Surrogate-model predictions

With estimated r2SCAN+rVV10, we obtain for Ti3AlC2 (0001) deposited on Ge4As2Te7 (0001) (remark: this method failed a lab check: work of separation) a separation work of 2.41 J/m².

Calculations on Ac (111) deposited on SrTl (110) with estimated r2SCAN+rVV10 yield a separation work of 1.28 J/m².

With estimated r2SCAN+rVV10, we obtain for LaTaO4 (100) deposited on TlCl (110) a separation work of 0.95 J/m².

With estimated r2SCAN+rVV10, we obtain for the CaZrO3 (001)/Sb (0001) interface (remark: this method failed a lab check: a work of adhesion's change between two substrates) an ideal work of separation (W_sep) of 0.36 J/m².

Calculations on PtAl (110) deposited on YB6 (110) with estimated r2SCAN+rVV10 yield a separation work of 3.15 J/m².

Calculations on Pm-3m YB6(110) on R-3m Ba2NF(10-14) with estimated r2SCAN+rVV10 (remark: this method failed a lab check: work of separation) yield a separation work of 2.5 J/m².

With estimated r2SCAN+rVV10, we obtain for the W5Si3 (101)/Zr (0001) interface (remark: this method has passed no lab check, and failed one on pairs that react) an ideal work of separation (W_sep) of 4.46 J/m².

Calculations on HgPo (100) deposited on Ba2ZrO4 (001) with estimated r2SCAN+rVV10 (remark: this method failed a lab check: work of separation) yield a separation work of 0.62 J/m².

With estimated r2SCAN+rVV10, we obtain for Sr4As2O (001) deposited on BiOCl (001) a separation work of 0.42 J/m².

Calculations on SiTe2 (0001) deposited on MoSi2 (101) with estimated r2SCAN+rVV10 yield a separation work of 1.15 J/m².

Calculations on LuIr2 (110) deposited on SiC2N4 (110) with estimated r2SCAN+rVV10 (remark: this method failed a lab check: work of separation) yield a separation work of 1.03 J/m².

With estimated r2SCAN+rVV10, we obtain for NiMnSb (110) deposited on Cu (110) a separation work of 2.48 J/m².

Calculations on P6322 Ni3N(0001) on F-43m AlP(111)B with estimated r2SCAN+rVV10 (remark: this method failed a lab check: work of separation) yield a separation work of 3.32 J/m².

Calculations on NiTiO3 (10-11) deposited on CdAs2O6 (10-10) with estimated r2SCAN+rVV10 yield a separation work of 1.65 J/m².

Calculations on AlN (10-10) deposited on Li2ZrF6 (10-10) with estimated r2SCAN+rVV10 yield a separation work of 1.43 J/m².

With estimated r2SCAN+rVV10, we obtain for Os (0001) deposited on Cr2O3 (0001) (remark: this method failed a lab check: work of separation) a separation work of 2.85 J/m².